Properties predicted by machine learning for materials that may not exist:

| crystal | space group | system | method | remark | result |
|---|---|---|---|---|---|
| TiHfSr4O8 | C2/m | tungsten on the hafnium site | an ML model of the study of a defect (r2SCAN, against HSE06's band edges) | further charges may be stable | defect formation energy at mid-gap under the most favorable growth conditions -1.6 eV |
| YGa2 on GaAs(001) | - | - | ML-r2SCAN | - | interfacial energy 0.2 J m-2 |
| P2O5 | P4122 | - | ML-HSE06 with spin-orbit coupling | - | predicted E_g 6.8 eV |
| BiAs | R3m | (0001) surface | ML-r2SCAN+D4 | - | surface energy σ 0.4 J m-2 |
| monolayer α-In2Se3 (octahedral In down) on Ti3C2Cl2 | - | - | ML-r2SCAN+rVV10 | - | energy per unit area to separate the interface into unrelaxed slabs 0.3 J m-2 |
| VY2ScO6 | C2/c | - | ML-r2SCAN+U | - | m_e* 10 m_0 |
| NbNa3O4 | C2/m | - | ML-r2SCAN | - | formation energy from the elements -2.4 eV per atom |
| VAs3O9 | Pnnm | - | ML-r2SCAN+U | - | effective mass of holes 16 m_0 |
| AlZn5Au6 | C2/m | - | ML-r2SCAN | - | predicted E_g 0.0 eV |
| Nb8CaBa3O16 | Pmn21 | - | ML-r2SCAN | without LO-TO splitting | ω_max(Γ) 734 cm⁻¹ |
| Sr2LiNTe | P4/mmm | - | ML-r2SCAN | - | formation energy from the elements -1.2 eV per atom |
| 57HfO2·21.2La2O3·21.8SiO2 glass | - | - | ML-r2SCAN+rVV10 | a learned potential made the glass | Young's modulus of elasticity 102 GPa |
| barium bromide (100) on copper tantalum sulfide (100) | - | - | ML-r2SCAN+rVV10 | this method failed a lab check | ideal work of separation 0.6 J m-2 |
| amorphous As21Sb33Ga13Se33 | - | - | an ML model of a learned potential | - | density ρ 5.3 g/cm^3 |
| TlYO3 (001) surface | Pnma | from the bulk band edges | ML-r2SCAN | - | ionisation energy 5.7 eV |
| HfPdSr2O6 (100) surface | Fm-3m | - | ML-r2SCAN+rVV10 | - | ionisation energy 4.5 eV |
| SrScPd | Aem2 | - | ML-r2SCAN+rVV10 | - | formation energy from the elements -0.5 eV per atom |
| AlNb3 | Pm-3m | Al_Nb + Nb_Al antisite pair, charge: 0 | ML-r2SCAN | - | antisite pair formation energy (nearby sites) 0.2 eV |
| NiSi3 on amorphous ZrO2 | - | - | ML-r2SCAN | a learned potential made the glass | work per unit area to separate the interface without relaxation 1.9 J m-2 |
| C6H6ClCuNO3 | P-1 | - | ML-r2SCAN+rVV10, without spin-orbit coupling, over all directions | - | m_e* 21 m_0 |
| Sr2Pd3O8 | R-3m | - | ML-HSE06 | - | electronic dielectric constant 5.4 |
| VRh/CdZnTe2(001) Schottky contact | - | - | ML-r2SCAN | - | interfacial energy 0.8 J m-2 |
| PdFe2Y3 | P4/mmm | - | ML-r2SCAN | - | shear modulus 30 GPa |
| Ni2As | Cmc21 | - | ML-r2SCAN+rVV10 | - | bulk modulus B 180 GPa |
| Pd2MgScSi2 (0001) surface | P-3m1 | - | ML-r2SCAN | - | vacuum work function 3.2 eV |
| Ir3Sn15CoGd2 | Cmmm | - | ML-r2SCAN | - | formation energy from the elements -0.3 eV per atom |
| Sc5HfPd4 | P4/mmm | (001) surface | an ML model of the study of adsorption in HSE06 (starting from r2SCAN+rVV10's structures) | - | E_ad of S using HSE06 -3.7 eV |
| amorphous Al46Sc28Si26 oxide | - | - | ML-r2SCAN | a learned potential made the glass | energy of formation (E_form) -3.2 eV per atom |
| 54SrO·24TiO2·22SiO2 glass | - | - | ML-r2SCAN | a learned potential made the glass | predicted band gap E_g including band-tail states 3.6 eV |
| Mn3H9Cl4SSb | C2/c | - | ML-r2SCAN+rVV10 | - | shear modulus 10 GPa |
| Ti8MgBa7O24 (112) surface | I-4m2 | - | ML-r2SCAN | - | surface energy σ 1.2 J m-2 |
| MnFeHfN3 | Cm | neutral N vacancy, N-rich | ML-r2SCAN | - | defect formation energy 1.8 eV |